Values estimated by a neural network for real and hypothetical materials:

[ML-r2SCAN] Sr3YSi4Sn2Au10 (space group P4/m): P-wave velocity VP = 3.4 km/s